According to ML-r2SCAN+rVV10 with HSE06 band edges, Pmmn TaNi3(010) on F-43m InP(100), fit 2 (remark: this method failed a lab check) has an electron Schottky barrier of 0.60 eV.